A machine-learned model estimated all of the following values to approximate the stated functional; they are not calculations or measurements. Some random noise has been added.

As for Pt occupying one Si site directly beside one H atom in an interstitial position in SiGe, ordered as zinc blende (the real alloy is random), the neutral-state binding energy with ML-HSE06 comes out at 2.2 eV.
ML-HSE06 | Te at a site normally held by Ge directly beside an extra N atom between lattice sites in Ge (Fd-3m) (remark: all defects neutral) | defect-pair binding energy | about 1.4 eV
For the neutral-state binding energy of the first-neighbour pair formed by the F interstitial and interstitial Al in SiGe, ordered as zinc blende (the real alloy is random), ML-HSE06 yields 1.2 eV.
The interstitial binding energy (relative to the existing neutral cluster and a distant neutral interstitial, positive if bound) obtained with ML-HSE06 for the defect in Ge made by adding an interstitial Hf atom to a vacancy decorated with two Zn on adjacent substitutional sites is about 2.2 eV.
The predicted association energy (energy released on pairing, with all species neutral) for SiGe, ordered as zinc blende (the real alloy is random) with a single C atom replacing Si sitting right next to the Sc_i defect, using ML-HSE06, is 0.65 eV.
Note that the ML-HSE06 total binding energy (neutral cluster relative to all its separate neutral parts, positive if bound) for a monovacancy with two Al substituted in its first shell in Si (Fd-3m) is 2.7 eV.
Entry for a monovacancy with three S and one In substituted in its first shell in silicon: ML-HSE06 full dissociation energy (cost of separating the cluster into a vacancy and individual dopants, all neutral) = about 9.3 eV.
In the ML-HSE06 description of the H interstitial directly beside the S_Si substitutional defect in SiGe (F-43m), the pair stabilization energy (energy saved by combining two neutral defects into a neutral complex) is 1.8 eV.
We report the ML-HSE06 neutral binding energy (referenced to the two isolated neutral defects, positive if pairing is favoured) for the Zn-on-Ge substitution next to Cd on the Ge sublattice in germanium as 1.0 eV.
In ML-HSE06, the sequential binding energy (energy with which the preformed neutral cluster holds one further neutral interstitial) associated with the defect in silicon made by adding an extra N atom between lattice sites to a complex of one vacancy and one N on adjoining lattice sites is about 4.7 eV.
At the ML-HSE06 level, the full dissociation energy (cost of separating the cluster into a vacancy and individual dopants, all neutral) for the dopant-decorated vacancy Se2TeV in germanium is 6.9 eV.
ML-HSE06 | the complex formed when the Cr_i defect joins a single Be2V defect in germanium | trapping energy (energy released when the neutral cluster binds one more neutral interstitial) | 2.1 eV
